| formula | theory | remark | n-SBH [eV] |
|---|---|---|---|
| Fd-3m Ti2C(110)/Pnma InSbS3(001) | ML-r2SCAN+rVV10 with HSE06 band edges | this method failed a lab check | 0.43 |
| Pm-3m MgPd(100)/P3_121 GeO2(10-11) | ML-r2SCAN+rVV10 with HSE06 band edges | this method failed a lab check | 0.31 |
| Fm-3m Pd(100)/Cc Ga2S3(010) | ML-r2SCAN+rVV10 with HSE06 band edges | this method failed a lab check | 1.55 |
| P6_3/mmc PdTe(10-10)/Fm-3m CaO(100) | ML-r2SCAN+rVV10 with HSE06 band edges | this method failed a lab check | 4.14 |
| Pm-3m VTc(100)/P6_3/mmc BaAgSb(0001) | ML-r2SCAN+rVV10 with HSE06 band edges | this method failed a lab check | 0.55 |
| P42/mnm TaO2(100) on Ia-3 Lu2O3(100), fit 3 | ML-r2SCAN+rVV10 with HSE06 band edges | this method failed a lab check | 1.97 |
| P6_3/mmc Ti(10-10)/R-3 MgPSe3(0001) | ML-r2SCAN+rVV10 with HSE06 band edges | this method failed a lab check | 1.61 |
| P6/mmm LaZn5(10-10)/Ia-3 La2O3(110) | ML-r2SCAN+rVV10 with HSE06 band edges | this method failed a lab check | 1.07 |
| P63/mmc Cr2AlC(0001) on R-3c Al2O3(0001) | ML-r2SCAN+rVV10 with HSE06 band edges | this method failed a lab check | 3.82 |
| Cmcm TiSi2(010)/Pnma GaO2H(100) | ML-r2SCAN+rVV10 with HSE06 band edges | this method failed a lab check | 0.67 |
| Pnma Ni3B(011) on C2/m BiS2(110) | ML-r2SCAN+rVV10 with HSE06 band edges | this method failed a lab check | 0.55 |
| Fd-3m LaRh2(111)/P-3m1 HfSe2(0001) | ML-r2SCAN+rVV10 with HSE06 band edges | this method failed a lab check | 0.15 |
| P63/mmc MnAs(10-10) on Pnma Sb2Se3(100) | ML-r2SCAN+rVV10 with HSE06 band edges | this method failed a lab check | 0.32 |
| Fd-3m ZrW2(110)/P6_3/mmc SrCuAs(11-20) | ML-r2SCAN+rVV10 with HSE06 band edges | this method failed a lab check | 0.38 |
| Fddd TiSi2(001)/P6_3/mmc LiO(0001) | ML-r2SCAN+rVV10 with HSE06 band edges | this method failed a lab check | 2.91 |
| P6/mmm LaCu2(10-10) on F-43m ZnS(110) | ML-r2SCAN+rVV10 with HSE06 band edges | this method failed a lab check | 1.23 |
| P6_322 Ni3N(10-11)/P2_1/m ZrSe3(001) | ML-r2SCAN+rVV10 with HSE06 band edges | this method failed a lab check | 0.14 |
| Fm-3m VH2(110) on P21 Te2O5(001) | ML-r2SCAN+rVV10 with HSE06 band edges | this method failed a lab check | 0.64 |
| Fm-3m CoSi2(111) on P4/nmm LaSF(001) | ML-r2SCAN+rVV10 with HSE06 band edges | this method failed a lab check | -0.11 |
| Fm-3m Rh(100)/F-43m BP(110) | ML-r2SCAN+rVV10 with HSE06 band edges | this method failed a lab check | 1.33 |
| Pnma Cr3C2(001)/P2_1/c Ba2TiO4(010) | ML-r2SCAN+rVV10 with HSE06 band edges | this method failed a lab check | 2.18 |
| Pm-3m HoMg(100) on R-3m Ba3P2O8(0001) | ML-r2SCAN+rVV10 with HSE06 band edges | this method failed a lab check; 4f levels left out | 1.42 |
| Pnma NiSi(011)/Fm-3m NaBr(100) | ML-r2SCAN+rVV10 with HSE06 band edges | this method failed a lab check | 2.16 |
| Fm-3m Al(100)/P2_1/c Sr2B2O5(001) | ML-r2SCAN+rVV10 with HSE06 band edges | this method failed a lab check | 1.55 |